Within ML-r2SCAN+rVV10, orthorhombic Ag2GeO3(011) on top of cubic AlSb(110) (remark: this method failed a lab check) is found to have a work of separation per unit area of 1.98 J/m2. Within ML-r2SCAN+rVV10, α-BaCu2S2(001) on top of benitoite-type BaTiSi3O9(11-20) (remark: this method failed a lab check) is found to have a work of separation per unit area of 1.16 J/m2. Within ML-r2SCAN+rVV10, orthorhombic Rb2PtS2(011) on top of hexagonal BeO(10-10) (remark: this method failed a lab check) is found to have a work of separation per unit area of 0.43 J/m2. cubic Sc3InN(100) on top of hexagonal AlP(10-10) was studied in ML-r2SCAN+rVV10 (remark: this method failed a lab check), where its work of separation per unit area equals 1.83 J/m2. Within ML-r2SCAN+rVV10, orthorhombic PtF4(110) on top of hexagonal BeO(11-20), lattice match 4 (remark: this method failed a lab check) is found to have a work of separation per unit area of 1.01 J/m2. Within ML-r2SCAN+rVV10, monoclinic XeF4(10-2) on top of orthorhombic Ag3PS4(110) (remark: this method failed a lab check) is found to have a work of separation per unit area of 0.51 J/m2. cubic Y3Al5O12(110) on top of zinc-blende BeTe(110) was studied in ML-r2SCAN+rVV10 (remark: this method failed a lab check), where its work of separation per unit area equals 1.44 J/m2. tetragonal La2O2Te(101) on top of trigonal Si3N4(10-10), lattice match 2 was studied in ML-r2SCAN+rVV10 (remark: this method failed a lab check), where its work of separation per unit area equals 1.90 J/m2. ZrSi2-type HfGe2(010) on top of orthorhombic Rh2O3(100) was studied in ML-r2SCAN+rVV10 (remark: this method failed a lab check), where its work of separation per unit area equals 3.72 J/m2. Within ML-r2SCAN+rVV10, cubic Bi4Si3O12(110) on top of rhombohedral RbSmS2(0001) (remark: this method failed a lab check) is found to have a work of separation per unit area of 0.59 J/m2. cubic Si(100) on top of tetragonal AgAlS2(101) was studied in ML-r2SCAN+rVV10 (remark: this method failed a lab check), where its work of separation per unit area equals 1.36 J/m2. α-MoB(001) on top of cubic KZnF3(100) was studied in ML-r2SCAN+rVV10 (remark: this method failed a lab check), where its work of separation per unit area equals 1.14 J/m2. Within ML-r2SCAN+rVV10, cubic ZrN(100) on top of monoclinic CuNbO3(110) (remark: this method failed a lab check) is found to have a work of separation per unit area of 1.92 J/m2. cubic MgSe(100) on top of cubic KBr(110) was studied in ML-r2SCAN+rVV10 (remark: this method failed a lab check), where its work of separation per unit area equals 0.32 J/m2. Within ML-r2SCAN+rVV10, P42/n Nb3Si(100) on P63/mmc V2GaC(0001) (remark: this method failed a lab check) is found to have a work of separation per unit area of 4.54 J/m2. tetragonal PbClF(001) on top of cubic TaC(100), lattice match 2 was studied in ML-r2SCAN+rVV10 (remark: this method failed a lab check), where its work of separation per unit area equals 0.59 J/m2. Within ML-r2SCAN+rVV10, η′-Cu6Sn5(001) on top of hexagonal Ru(10-10) (remark: this method failed a lab check) is found to have a work of separation per unit area of 3.63 J/m2. rock-salt KH(100) on top of monoclinic Ta2O5(100) was studied in ML-r2SCAN+rVV10 (remark: this method failed a lab check), where its work of separation per unit area equals 0.79 J/m2. cubic ScPd3(111) on top of cubic YPo(100) was studied in ML-r2SCAN+rVV10 (remark: this method failed a lab check), where its work of separation per unit area equals 2.09 J/m2. orthorhombic ScAlN2(010) [wurtzite (10-10)] on top of SiO2(110) (I-42d), lattice match 2 was studied in ML-r2SCAN+rVV10 (remark: this method failed a lab check), where its work of separation per unit area equals 2.45 J/m2. Within ML-r2SCAN+rVV10, hexagonal VP(10-10) on top of cubic CdS(100) (remark: this method failed a lab check) is found to have a work of separation per unit area of 1.16 J/m2. Within ML-r2SCAN+rVV10, cubic LiCl(100) on top of cubic BAs(110) (remark: this method failed a lab check) is found to have a work of separation per unit area of 0.20 J/m2. orthorhombic LaRh(010) on top of orthorhombic YSi(111) was studied in ML-r2SCAN+rVV10 (remark: this method failed a lab check), where its work of separation per unit area equals 1.74 J/m2. Within ML-r2SCAN+rVV10, C15 LuIr2(111) on top of cubic RhSi(110) (remark: this method failed a lab check) is found to have a work of separation per unit area of 4.03 J/m2.